compound  space group  case  theory  remark  result
Y5Sb4Te  P4/m, No. 83  -  ML-DFT-HSE06  -  estimated band gap 0.0 eV
glassy Al18La13.1Zr3.4W3O62.5  -  -  ML-r2SCAN+rVV10  a learned potential made the glass  Young's modulus 97 GPa
HfTi4N  C2/c, No. 15  (0 0 1) slab  ML-DFT-r2SCAN  -  work function 3.8 eV
CaPtInGa2  P4/nmm, No. 129  -  ML-DFT-r2SCAN  -  bulk modulus 81 GPa